Estimated by a model fitted to DFT

formula & symmetry & system & theory & remark & result \\
\hline
monoclinic HfO2 & - & Fe_Hf-W_Hf pair & ML-predicted HSE06 hybrid DFT & - & binding energy (Fe_Hf⁰ + W_Hf²⁺ -> (Fe_Hf–W_Hf)²⁺, positive if bound) 0.1 eV \\
2H-MoS2 & #194 & Cu_Mo-Li_i pair & ML-predicted HSE06 hybrid DFT & - & binding energy (neutral pair from neutral constituents, positive if bound) 1.84 eV \\
ZrO2 & P21/c & Zn migration by the interstitial mechanism, monoclinic, charge 0 & ML-predicted r2SCAN meta-GGA & - & migration barrier 2.2 eV \\
GaSb & - & As_Sb-Cr_i pair & ML-estimated HSE06 hybrid DFT & shallow levels aren't counted & donor level (1+/0) below E_c 0.34 eV \\
β-Ga2O3 & C2/m & Nb on Ga's site next to a vacancy of Ga & ML-HSE06 hybrid DFT & - & binding energy (Nb_Ga²⁺ + V_Ga⁰ -> (Nb_Ga–V_Ga)²⁺, positive if bound) 0.82 eV \\
alpha-SnO & P4/nmm & Li on Sn's site next to interstitial Mn & ML-predicted HSE06 hybrid DFT & - & binding energy (neutral pair from neutral constituents, positive if bound) 1.55 eV \\
rhombohedral LaAlO3 & #167 & Ba_La-Mg_Al pair & estimated HSE06 hybrid DFT & shallow levels aren't counted & double donor level (2+/1+) above E_v 0.09 eV \\
BAs & F-43m & Ta migration by the interstitial mechanism, zinc-blende, charge -1 & estimated r2SCAN meta-GGA & - & migration barrier 2.57 eV \\
anatase TiO2 & #141 & Ge atom occupying a Ti lattice site next to interstitial vanadium & ML-HSE06 hybrid DFT & shallow levels aren't counted & triple donor level (3+/2+) above E_v 2.69 eV \\
alpha-quartz SiO2 & #154 & Lu_Si-N_O pair & surrogate HSE06 hybrid DFT & shallow levels aren't counted & double acceptor level (1-/2-) below E_c 2.5 eV \\
wurtzite BeO & #186 & C_O-Sr_Be pair & estimated HSE06 hybrid DFT & - & binding energy (neutral pair from neutral constituents, positive if bound) 1.64 eV \\
ZnO & - & complex formed by B replacing Zn and a Zn self-interstitial & ML-HSE06 hybrid DFT & shallow levels aren't counted & transition level (3+/1+) above E_v 2.01 eV \\
InP & - & Ca_In-V_P pair & ML-estimated HSE06 hybrid DFT & - & binding energy (E_F at the VBM, positive if bound) 1.17 eV \\
GaN & - & Be_Ga-N_i pair & estimated HSE06 hybrid DFT & shallow levels aren't counted & acceptor level (0/1-) above E_v 2.65 eV \\
InGaZnO4 & #10 & Ti_Ga-Ti_Zn pair, ordered alloy phase & surrogate HSE06 hybrid DFT & - & binding energy (neutral pair from neutral constituents, positive if bound) -0.49 eV \\
α-Al2O3 & - & Ge_Al-Cr_i pair & ML-HSE06 hybrid DFT & shallow levels aren't counted & double donor level (2+/1+) below E_c 3.74 eV \\